Formula; Method; Remark; Result
MgI2(0001)/AgScSe2(10-12) heterostructure; ML-r²SCAN+rVV10 with HSE06 band edges; -; valence band offset ΔE_v (positive if lower in AgScSe2) -1.7 eV
MgGeP2(110)/Sb2Te2Se(0001) heterostructure; ML-r²SCAN+rVV10 with HSE06 band edges; -; valence band offset ΔE_v (positive if lower in Sb2Te2Se) -0.6 eV
BaSnO3(110)/La2SiO5(010) heterostructure; ML-r²SCAN+rVV10 with HSE06 band edges; -; valence band offset ΔE_v (positive if lower in La2SiO5) -0.3 eV
P4/nmm PrOBr(001) on Fd-3m CoAl2O4(100); ML-r²SCAN+rVV10 with HSE06 band edges; 4f levels left out; valence band offset ΔE_v (positive if lower in CoAl2O4) -0.2 eV
F-43m CdSe(110) on Ama2 Sr2GeSe4(100); ML-r²SCAN+rVV10 with HSE06 band edges; -; valence band offset ΔE_v (positive if lower in Sr2GeSe4) 0.4 eV
Ga2AsP(112) [zincblende (110)]/RbAu(110) heterostructure; ML-r²SCAN+rVV10 with HSE06 band edges; -; valence band offset ΔE_v (positive if lower in RbAu) -0.2 eV
CuBSe2(103)/AgBr(110) heterostructure; ML-r²SCAN+rVV10 with HSE06 band edges; -; valence band offset ΔE_v (positive if lower in AgBr) 0.9 eV
Pm-3m Ca3SnO(110) on C2/m SrBi2O4(100); ML-r²SCAN+rVV10 with HSE06 band edges; -; valence band offset ΔE_v (positive if lower in SrBi2O4) 3.8 eV